Rough figures, taken from calculations and perturbed at random

approximate HSE06 predicts that a complex of Zr occupying one Hf site and the Sc_Hf substitutional defect at nearest-neighbour separation in polar orthorhombic HfO2 (space group Pca21) has a transition level above valence band (+1/0) of 0.45 eV. approximate r2SCAN predicts that migration of interstitial Be in GeO2 (space group P42/mnm) (rutile, charge +2) has a hopping barrier for long-range diffusion (along [0 0 1]) of 0.92 eV. approximate r2SCAN predicts that vacancy-mediated C_N (V_N partner) carrying total charge 0 in Si2N2O (orthorhombic) has an activation energy for migration (along [0 0 1]) of 4.94 eV. approximate HSE06 gives substitutional Mg on the Zr sublattice beside Mg in place of one Zr atom in monoclinic ZrO2 (remark: the host may rearrange around Mg_Zr–Mg_Zr(0)) a charge-neutral pair binding energy of 0.79 eV. approximate HSE06 predicts that the P_Si-C_i complex in 4H-SiC has a binding energy with the Fermi level at the conduction band's bottom of 2.18 eV. approximate r2SCAN gives the Be_Zn-V_Zn pair, q = -2 in ZnS (zinc-blende) a migration barrier (in all three dimensions) of 1.94 eV. approximate HSE06 predicts that Al at a B site next to substitutional B on the N sublattice in bulk hexagonal BN (remark: Al_B–B_N(+4) may not be converged; Al_B–B_N(+3) may not be converged) has a E(+4/+3) − E_VBM of 0.07 eV. approximate r2SCAN predicts that interstitial In in the +1 charge state in GaSb (space group F-43m) (zinc-blende) has a migration barrier (in all three dimensions) of 1.36 eV. approximate HSE06 predicts that the V_Be-V_Be complex in wurtzite BeO (remark: v_Be–v_Be(+2) can rearrange into a lower defect; v_Be–v_Be can rearrange into a lower defect) has a defect-pair binding energy for v_Be(+1) + v_Be(+1) → v_Be–v_Be(+2) of -0.75 eV. approximate HSE06 predicts that Zr on Y's site next to Zr on Y's site in bixbyite Y2O3 has a binding energy of the neutral pair of 0.03 eV. approximate HSE06 predicts that the Al-on-Zn substitution and a vacancy on the O sublattice side by side in wurtzite ZnO has an energy of the +3/+1 transition above the valence band top of 1.59 eV. approximate HSE06 gives a complex of an In atom occupying a Ga site and substitutional Li on the Ga sublattice in β-Ga2O3 (remark: the host may rearrange around In_Ga–Li_Ga(+2)) a binding energy (positive if they attract) (In_Ga(0) + Li_Ga(+1) + h⁺ → In_Ga–Li_Ga(+2)) of 0.61 eV. approximate r2SCAN predicts that diffusing La interstitials, q = +3 in InP (zinc-blende) has a migration enthalpy (in all three dimensions) of 1.48 eV. approximate HSE06 predicts that the C vacancy with Be occupying one C site as its nearest neighbour in diamond has a reaction energy gain for Be_C(-1) + v_C(0) → Be_C–v_C(-1) of 4.19 eV. approximate HSE06 gives Cl on Se's site next to O on Se's site in 2H-WSe2 a (+1/0) level measured from the valence band maximum of 1.12 eV. approximate r2SCAN gives the Ar interstitial [0] in HfSiO4 (zircon-type) a migration barrier (along [0 0 1]) of 0.1 eV.